These calculated values have been blurred a little, so none is exact

formula	symmetry	system	method	remark	result
zinc-blende ZnTe	-	complex of N substituting for Te and a vacancy on the Zn site	approximate HSE06	N_Te–v_Zn can rearrange into a lower defect	transition level above valence band (0/-1) 0.08 eV
β-Ga2O3	-	nearest-neighbor pair of a H interstitial and In in place of one Ga atom	approximate HSE06	-	binding energy of the neutral pair -0.65 eV
bixbyite In2O3	Ia-3	nearest-neighbour configuration of N at a site normally held by O and F substituting for O	approximate HSE06	-	E(+4/+3) − E_VBM 0.64 eV
wurtzite GaN	-	mobile interstitial In, q = +1	approximate r2SCAN	In r2SCAN a form with the displaced host atom further from the guest, or the host further rearranged, lies up to 0.2 eV below the lowest compact form	activation energy for migration (within the (0 0 1) plane) 1.15 eV
α-Al2O3	-	Ga substituting for Al paired with substitutional Mg on the Al sublattice	approximate HSE06	-	(+2/+1) level measured from the valence band maximum 0.48 eV
alpha-quartz GeO2	-	oxygen vacancy paired with interstitial hydrogen	approximate HSE06	the host may rearrange around H_i(-1)	binding energy (positive if they attract) (Fermi level at the conduction band's bottom) 0.5 eV
Si3N4	P63/m	interstitial As diffusion, β-phase, charge +1	approximate r2SCAN	-	migration barrier (along [0 0 1]) 0.2 eV
2H-WS2	-	substitutional carbon on the sulfur sublattice paired with niobium in place of one tungsten atom	approximate HSE06	-	binding energy with the Fermi level at mid-gap -0.6 eV
monoclinic HfO2	-	In_Hf substitution paired with Y replacing a Hf atom	approximate HSE06	the host may rearrange around In_Hf–Y_Hf(0)	binding energy, neutral complex from neutral partners 1.25 eV
diamond (C)	-	S-on-C substitution immediately neighbouring one Si atom in place of a host C atom	approximate HSE06	-	energy gain upon S_C(-1) + Si_C(0) → S_C–Si_C(-1) 0.47 eV
α-quartz SiO2	-	substitutional Ge on the Si site next to Ge on the Si sublattice	approximate HSE06	Ge_Si–Ge_Si(-2) has rearranged away from the named sites; some electrons of Ge_Si–Ge_Si(-2) may be the host's own; the host may rearrange around Ge_Si–Ge_Si(-2)	binding energy of the pair in charge state -2 0.21 eV
Al	Fm-3m	He_i, fcc	approximate r2SCAN	-	long-range migration barrier (in all three dimensions) 0.34 eV
3C-SiC	-	Zr interstitial carrying total charge +4	approximate r2SCAN	In r2SCAN a form with the displaced host atom further from the guest, or the host further rearranged, lies up to 0.5 eV below the lowest compact form	migration barrier (in all three dimensions) 3.08 eV
Ni	-	interstitial F atoms, fcc	approximate r2SCAN	-	activation energy for migration (in all three dimensions) 0.93 eV
HfZrO4	Pc	one Al atom in place of a host Zr atom and F occupying one O site side by side, an ordered alloy	approximate HSE06	-	energy released by the reaction Al_Zr(-1) + F_O(0) → Al_Zr–F_O(-1) 0.8 eV
monoclinic ZrO2	-	La replacing a Zr atom next to Nb replacing a Zr atom	approximate HSE06	-	pair binding energy at total charge -1 0.1 eV
BN	-	+2 state of interstitially diffusing Mo, hexagonal, unpaired electrons: 2	approximate r2SCAN	-	migration barrier (within the (0 0 1) plane) 1.58 eV
zinc-blende ZnSe	F-43m	nearest-neighbour configuration of the Zn vacancy and the H_i defect	approximate HSE06	-	binding energy evaluated at the conduction band's bottom 0.75 eV
zinc-blende GaAs	F-43m	vacant Ga site beside C at an As site	approximate HSE06	C_As–v_Ga can rearrange into a lower defect; v_Ga can rearrange into a lower defect	stabilization energy of the pair in C_As(-1) + v_Ga(0) → C_As–v_Ga(-1) -0.05 eV
zinc-blende ZnS	-	nearest-neighbor pair of a H_i interstitial and substitutional Na on the Zn sublattice	approximate HSE06	-	E(0/-2) − E_VBM 2.82 eV
rutile SnO2	-	In_Sn-Sb_Sn complex	approximate HSE06	-	binding energy of the +1 complex 0.45 eV
rock-salt MgO	-	Na on Mg's site next to Na on Mg's site	approximate HSE06	-	transition level above valence band (0/-1) 0.51 eV
MoS2	-	0 state of mobile interstitial As, bulk 2H, unpaired electrons: 1	approximate HSE06	r2SCAN's barrier changed by -0.16 eV from the smaller supercell to the larger, so it may not be converged in the cell's size; By r2SCAN's final energies the form with 3 unpaired electrons is 0.04 eV lower, but its own barrier failed a test	kinetic barrier to long-range diffusion (within the (0 0 1) plane) 0.67 eV
CdTe	F-43m	silicon migration by the vacancy mechanism, zinc-blende, on Cd's site, paired with a vacancy of Cd, charge 0	approximate HSE06	-	hopping barrier for long-range diffusion (in all three dimensions) 2.16 eV
wurtzite AlN	P63mc	nearest-neighbour pair of the N interstitial and Hf substituting for Al	approximate HSE06	-	complex binding energy with E_F at the conduction band's bottom 1.84 eV
rock-salt TaC	-	Zn substituting Ta and migrating via a Ta vacancy	approximate r2SCAN	The lowest form has the vacancy as far from the guest as the definition allows, so they may repel, and be kept together only by the definition	migration barrier (in all three dimensions) 4.64 eV
hafnon (HfSiO4)	-	complex of substitutional Si on the Hf site and B occupying one Si site at nearest-neighbour separation	approximate HSE06	-	stabilization energy of the pair in B_Si(0) + Si_Hf(0) → B_Si–Si_Hf(0) 1.47 eV
zinc-blende GaP	F-43m	complex of a N atom occupying a P site and a vacant P site	approximate HSE06	N_P–v_P can rearrange into a lower defect; v_P can rearrange into a lower defect	complex binding energy for total charge +1 -0.05 eV
rhombohedral LaAlO3	R-3c	N_O substitution next to a Sr_La substitution	approximate HSE06	-	binding energy (positive if they attract) (between neutral defects) 1.39 eV
crystalline InGaZnO4, with Ga and Zn ordered in rows	-	F on O's site next to N on O's site	approximate HSE06	F_O–N_O(+4) may not be converged; the host may rearrange around N_O(+3); N_O(+3) may not be converged	fixed-charge binding energy (q = +4) -1.52 eV
GaSb	-	interstitial N atom with charge -1, zinc-blende	approximate HSE06	r2SCAN's barrier changed by -0.35 eV from the smaller supercell to the larger, so it may not be converged in the cell's size; The final single points moved r2SCAN's barrier by +0.31 eV, so it depends on the k-points, or on which electronic state a run finds	migration energy (in all three dimensions) 1.28 eV
Y2O3	-	vacancy-assisted C on O sites (with V_O) with charge 0, bixbyite	approximate r2SCAN	-	long-range migration barrier (in all three dimensions) 2.11 eV